NaSc3S4 [R-3m], (10-14) surface
functional: ML-DFT (PBEsol)
vacuum work function: 3.10 eV

RbGa(SiO3)2 [C2/m, #12]
functional: ML-DFT (r2SCAN)
estimated electronic band gap: 5.01 eV

Sc6Re2Si3Rh3 [P-42m, #111]
functional: ML-DFT (r2SCAN)
room-temperature resistivity: 82 μΩ·cm

MoWS3O3 [R-3c]
functional: ML-DFT (r2SCAN)
estimated electronic band gap: 0.99 eV